Estimates only: a machine-learned model predicted what each named method would give, and no value below is a calculation or measurement. Some random noise has been added.

In the ML-predicted HSE06 description of the N interstitial and Ag on a host lattice site side by side in Si (Fd-3m), the pair dissociation energy (energy needed to split the neutral pair into isolated neutral defects) is 1.2 eV.
[ML-predicted HSE06] The binding energy for the nearest-neighbour pair of one H atom in an interstitial position and one B atom in place of a host Ge atom in SiGe (F-43m) (remark: all defects neutral) is 1.9 eV.
The attachment energy (one extra neutral interstitial joining a neutral cluster, positive if bound) obtained with ML-predicted HSE06 for the B interstitial attached to the N4V cluster in Si is 3.55 eV.
The table lists the ML-predicted HSE06 binding energy (energy released when two neutral defects form a neutral pair) for interstitial Zr as a nearest neighbour of vanadium on the Ge sublattice in SiGe as about 2.0 eV.
In this work, the neutral-pair binding energy (positive when the pair is more stable than its separate neutral parts) for SiGe, ordered as zinc blende (the real alloy is random) with the Ca-on-Si substitution sitting right next to one Zn atom in an interstitial position at the ML-predicted HSE06 level is about 2.9 eV.
For the vacancy-centred Te2CV cluster in silicon, the total association energy (energy released when the vacancy and all dopants come together, all species neutral) expected from ML-predicted HSE06 is about 6.2 eV.
Within ML-predicted HSE06, the neutral-state binding energy for the O_Ge substitutional defect next to interstitial Cr in SiGe (F-43m) comes to 1.7 eV.
